{"formula": "intermetallic Mg6Al7", "sg": "R-3m", "xc": "ML-DFT (r2SCAN)", "elastic constant (C13) [GPa]": 42}
{"formula": "intermetallic CaLa2Pt", "sg": "Cmcm", "xc": "ML-DFT (r2SCAN)", "elastic constant (C13) [GPa]": 27}